The following values are all machine-learning estimates of the named functional's results, rather than calculations or measurements. Some random noise has been added.

Applied to a dopant-vacancy complex of composition AsPV in Ge, estimated HSE06 gives the total association energy (energy released when the vacancy and all dopants come together, all species neutral) as about 2.60 eV.
Going by estimated HSE06, the complex binding energy (sum of the two neutral formation energies minus that of the neutral pair) for an extra Nb atom between lattice sites as a nearest neighbour of a single Sr atom replacing Ge in SiGe, ordered as zinc blende (the real alloy is random) should be 2.3 eV.
Question: For the Mg3V cluster in Si (Fd-3m) with the Ag_i defect attached (remark: all defects neutral), what is the binding energy of the added interstitial in estimated HSE06? Answer: 2.7 eV.
With estimated HSE06, the complex binding energy (sum of the two neutral formation energies minus that of the neutral pair) for one Be atom in place of a host Si atom and Mn occupying one Ge site in adjacent positions in the SiGe, ordered as zinc blende (the real alloy is random) lattice is 0.7 eV.
Modelling a cluster of three C substituted next to a vacancy in Ge after capturing an interstitial vanadium atom (remark: all defects neutral) with estimated HSE06, one finds that the interstitial trapping energy is 5.0 eV.
If you need the neutral-pair binding energy (positive when the pair is more stable than its separate neutral parts) for O at a site normally held by Ge next to the Co_i defect in Ge, estimated HSE06 gives 1.8 eV.
Here the neutral binding energy (referenced to the two isolated neutral defects, positive if pairing is favoured) for a single Sn atom replacing Ge and Li on the Si sublattice side by side in SiGe (F-43m) is given by estimated HSE06 as 0.99 eV.
Estimated HSE06 puts the trapping energy (energy released when the neutral cluster binds one more neutral interstitial) for the SeV complex in germanium with a single B interstitial attached at 4.08 eV.
The entry for an interstitial Cr atom as a nearest neighbour of Cu substituting for Si in SiGe, ordered as zinc blende (the real alloy is random) records the estimated HSE06 defect-pair binding energy (all species neutral, positive for attraction) as 2.4 eV.
The predicted defect-pair binding energy for Ru substituting for Si immediately neighbouring interstitial Ni in SiGe (F-43m) (remark: all defects neutral), using estimated HSE06, is about 1.5 eV.
For a pair of adjacent defects in SiGe comprising the W_i defect and substitutional Sr on the Ge site, the estimated HSE06 binding energy (separated minus paired, all defects neutral) is about 2.1 eV.
We report the estimated HSE06 total complex binding energy (summed formation energies of the neutral constituents minus that of the neutral cluster) for a single C2N2V defect in Ge (Fd-3m) as 4.1 eV.
The pair binding strength (energy by which the neutral pair lies below its separate neutral constituents) that estimated HSE06 assigns to an extra Pt atom between lattice sites paired with the B-on-Si substitution at nearest-neighbour distance in SiGe is about 0.8 eV.
The estimated HSE06 functional places the pair dissociation energy (energy needed to split the neutral pair into isolated neutral defects) for W occupying one Ge site with an extra Ti atom between lattice sites as its nearest neighbour in germanium at 2.6 eV.
For the pairwise binding energy for As substituting for Si and Ca on a host lattice site in adjacent positions in the silicon lattice (remark: all defects neutral), the estimated HSE06 value is 2.2 eV.
Checked the estimated HSE06 neutral binding energy (referenced to the two isolated neutral defects, positive if pairing is favoured) for a pair of adjacent defects in germanium comprising W occupying one Ge site and H on the Ge sublattice and got 2.2 eV.
